A fitted model's guesses (not calculations):

| Compound | Symmetry | Case | Theory | Remark | Result |
|---|---|---|---|---|---|
| fcc Ag(100) grown on trigonal MgI2(0001) | - | - | ML-r2SCAN+rVV10 | this method failed a lab check | work of separation (WoS) 0.36 J m-2 |
| fcc Pt(111) grown on trigonal La2O3(0001) | - | - | ML-r2SCAN+rVV10 | this method failed a lab check | work of separation (WoS) 1.40 J m-2 |
| cubic Al8As7P | F-43m | V_P defect | ML-hybrid DFT (HSE06) | further charges may be stable | (+/0) thermodynamic transition level above the valence band edge 1.42 eV |
| Sn(100)/β-silicon nitride-type Si3N4(10−10) | - | - | ML-r2SCAN+rVV10 with HSE06 band edges | - | Ec − EF at the interface 3.48 eV |
| hexagonal MgHf5 | P-62m | - | ML-DFT (r2SCAN) | - | resistivity ρ at 300 K 62 μΩ·cm |
| tetragonal Na2La2Ti3O10 | I4/mmm | - | ML-DFT (r2SCAN) | - | ion-clamped dielectric constant 4.79 |
| tetragonal Ag2BeHfTe4 | P-42m | - | ML-hybrid DFT (HSE06) | - | estimated electronic band gap 2.03 eV |
| CrGa2Ge2 | Amm2 | (111) surface | an ML model of the study of adsorption in HSE06 (starting from r2SCAN's structures) | - | HSE06 adsorption energy of S -1.07 eV |
| triclinic CeTh7Cr8Se24 | P1 | - | ML-DFT (r2SCAN) | - | static k value 23.2 |
| Ni2PtTa | P4/mmm | - | ML-DFT (r2SCAN) | - | bulk elastic modulus 253 GPa |
| Pb8Ti15MoO40 | Cm | - | ML-r2SCANh | - | E_f -2.75 eV atom⁻¹ |
| CdV2O6 | Pbcn | Cd and V on each other's sites, charge: 0 | ML-DFT (r2SCAN) | - | energy cost of swapping two nearby atoms 2.66 eV |
| tetragonal TiCo5Pb2 | I4/mmm | - | ML-DFT (r2SCAN) | - | shear modulus μ 27.0 GPa |
| orthorhombic HClO3 | P2_12_12_1 | - | ML-DFT (r2SCAN) | - | bulk elastic modulus 11.7 GPa |
| cubic KGeI3 | Pm-3m | - | ML-G0W0 with spin-orbit coupling | - | estimated electronic band gap 0.81 eV |
| H in hcp Co at 600 K | - | - | ML-DFT (r2SCAN) | - | grain-boundary segregation free energy ΔG_seg -0.17 eV |